Ta3TmN in Cmcm, (041) surface
functional: ML-r2SCAN
electron work function: 3.6 eV

Ag2ZnGeTe2Se2 in C2
functional: ML-r2SCAN and r2SCAN+rVV10
total (electronic + ionic) dielectric constant: 13

melt-quenched amorphous Ti37Se33S30 (at.%)
functional: ML-r2SCAN with HSE06's shift
remark: a learned potential made the glass; this method failed a lab check
estimated optical band gap E_g from the Tauc plot: 1.9 eV

melt-quenched amorphous Sr0.44P0.29B0.16Si0.11O0.514N0.74
functional: ML-r2SCAN
remark: a learned potential made the glass
static relative permittivity ε_r: 11

R-3m SnSb2Te4 (0001) covered by Im-3m Fe (110)
functional: ML-r2SCAN+rVV10
remark: this method failed a lab check
work of separation per unit area: 1.6 J m-2

BiSbOSe2 in P4/nmm
functional: ML-r2SCAN+rVV10
estimated band gap: 0.2 eV

Nb (110)/LaB6 (111) interface
functional: ML-r2SCAN+rVV10
remark: this method failed a lab check
interface separation energy: 3.2 J m-2

amorphous Sr85Ba15 oxide
functional: ML-r2SCAN with HSE06's shift
remark: a learned potential made the glass; this method failed a lab check
estimated optical band gap E_g from the Tauc plot: 3.5 eV

Ta (110)/V2C (111) interface
functional: ML-r2SCAN+rVV10
remark: this method failed a lab check
interface separation energy: 4.6 J m-2

intermetallic Ca2AlGa2 in P4/mbm
functional: ML-r2SCAN
E_form: -0.4 eV atom⁻¹

Y2Sc2GeH4O6 in P1
functional: ML-r2SCAN
total (electronic + ionic) dielectric constant: 15

hafnium titanium niobium telluride (Hf2TiNbTe2) in P4mm
functional: ML-r2SCAN+D4
estimated band gap: 0.0 eV